The following values are all machine-learning estimates of the named functional's results, rather than calculations or measurements. Some random noise has been added.

When a film of Pt3Sn(111) on V-ended VB2(0001) (aluminium diboride structure) with H impurities at 5.0e14 cm⁻² at the interface (remark: not checked against measurements) is treated with estimated r2SCAN, the relaxed film-substrate work of separation is 3.03 J/m².
The estimated r2SCAN number for the work of separation after relaxation of In(101) on scheelite-type BaWO4(001) with 12.7 S atoms per square nanometre trapped beneath the film (remark: not checked against measurements) is 0.3 J/m².
In the estimated r2SCAN description of Pb(111) in contact with Ti-ended Mn5Si3-type Ti5Si3(10-11) across an interface containing a sheet density of 8.2e14 N atoms per cm² (remark: not checked against measurements), the relaxed work of adhesion is about 0.14 J/m².
For the relaxed work of separation for TiAl(101) deposited over 13.1 atoms/nm² of Cr on ZrO2-ended cubic perovskite-type BaZrO3(001) (remark: not checked against measurements), the estimated r2SCAN value is about 1.6 J/m2.
In the estimated r2SCAN description of the Ni(001)/BiOCl(001) (matlockite structure) boundary decorated with H impurities at 1.2e15 cm⁻² (remark: not checked against measurements), the work of separation is 0.1 J/m².
For reference, the estimated r2SCAN+rVV10 relaxed film-substrate work of separation for the Tl(0001)/lithium metasilicate-type Li2SiO3(100) boundary decorated with B at 1/3 monolayer coverage (remark: this method failed a lab check: a work of adhesion's change between two substrates) is 0.4 J/m2.
The predicted relaxed separation work for an overlayer of Cu(111) on rutile-type SnO2(101) with a sheet density of 1.2e15 Cl atoms per cm² at the buried interface (remark: not checked against measurements), using estimated r2SCAN, is 0.4 J/m².
Based on estimated r2SCAN, the relaxed work of adhesion for Ca(111) in contact with Al-ended V2AlC(0001) (211 MAX structure) across an interface containing 9.6 F atoms per square nanometre (remark: not checked against measurements) is estimated at 1.5 J/m².
Estimated r2SCAN+rVV10 work of separation after relaxation for Mo(110) on V-ended V3Si(001) (A15 structure) with N at 6.9 atoms per nm² between them (remark: this method has passed no lab check, and failed one on pairs that react): 3.9 J/m2.
For the relaxed separation work of the CuPd(110)/spinel-type ZnGa2O4(001) stack with 8.7 F atoms per square nanometre between the layers (remark: this method failed a lab check: a work of adhesion's change between two substrates), estimated r2SCAN+rVV10 yields 1.5 J/m².
We report the estimated r2SCAN work of separation (relaxed separated slabs minus the joined interface, per unit area, with the impurity on its preferred side) for Ag(111) deposited over Cl at 0.55 monolayer coverage on NiGe(111) (MnP structure) (remark: not checked against measurements) as 0.5 J/m².
Result for the Au(111)/rock salt-type HfN(110) stack with O at 1/4 monolayer coverage between the layers (remark: this method has passed no lab check, and failed one on pairs that react), estimated r2SCAN+rVV10 level, work of separation (relaxed, with the impurity staying on whichever surface gives the lower energy): 1.3 J/m².
[estimated r2SCAN] The relaxed separation energy per unit area for the Ir(111)/wurtzite-type ZnO(10-10) stack with 0.44 ML of N between the layers (remark: not checked against measurements) is about 0.5 J/m2.
For the Bi(0001)/MnP-type NiSi(111) interface after the addition of 2.6 atoms/nm² of N (remark: not checked against measurements), the work of adhesion (energy per area to part the interface into relaxed surfaces, leaving the impurity where the energy is lower) expected from estimated r2SCAN is 0.8 J/m².
